Estimates for ideal, clean interfaces

{"formula": "P63/mmc CuS(0001) on P21/m TaS3(10-1)", "xc": "estimated r²SCAN+rVV10", "work of separation [J/m²]": 0.56}
{"formula": "Pa(101) on a CaZnF4(001) substrate", "xc": "estimated r²SCAN+rVV10", "remark": "this method failed a lab check: work of separation", "work of separation [J/m²]": 2.22}
{"formula": "Mg2Si(111) on a Cu2MgSiSe4(010) substrate", "xc": "estimated r²SCAN+rVV10", "work of separation [J/m²]": 0.63}
{"formula": "P6/mmm CoSn(20-21) on Pmmn CuTe(001)", "xc": "estimated r²SCAN+rVV10", "work of separation [J/m²]": 0.73}
{"formula": "fcc Co(100) on an Ir2Si(100) substrate", "xc": "estimated r²SCAN+rVV10", "work of separation [J/m²]": 3.96}
{"formula": "Pd5B2(100) on a ScPd3(111) substrate", "xc": "estimated r²SCAN+rVV10", "work of separation [J/m²]": 3.31}
{"formula": "LaBi(100) on a Mo(110) substrate", "xc": "estimated r²SCAN+rVV10", "work of separation [J/m²]": 2.27}
{"formula": "WN(0001) on a Sn(100) substrate", "xc": "estimated r²SCAN+rVV10", "work of separation [J/m²]": 3.24}
{"formula": "PbSb2O6(10-12) on a SrMnO3(100) substrate", "xc": "estimated r²SCAN+rVV10", "work of separation [J/m²]": 1.76}
{"formula": "Sr4As2O(001) on a CdTe(110) substrate", "xc": "estimated r²SCAN+rVV10", "work of separation [J/m²]": 0.46}
{"formula": "Pnma Cr3C2(100) on Pm-3m Pd3Sn(110)", "xc": "estimated r²SCAN+rVV10", "work of separation [J/m²]": 3.69}
{"formula": "PdHg(111) on a Na(110) substrate", "xc": "estimated r²SCAN+rVV10", "work of separation [J/m²]": 1.54}
{"formula": "HgIn(10-14) on a CsBr(110) substrate", "xc": "estimated r²SCAN+rVV10", "remark": "this method failed a lab check: work of separation", "work of separation [J/m²]": 0.34}
{"formula": "Rh(111) on a NbIr(101) substrate", "xc": "estimated r²SCAN+rVV10", "work of separation [J/m²]": 5.09}
{"formula": "Mo5Si3(100) on a LiGa(100) substrate", "xc": "estimated r²SCAN+rVV10", "work of separation [J/m²]": 2.93}
{"formula": "Pm-3m Ba3SnO(100) on I-43d Bi4Ge3O12(100)", "xc": "estimated r²SCAN+rVV10", "remark": "this method failed a lab check: work of separation", "work of separation [J/m²]": 2.09}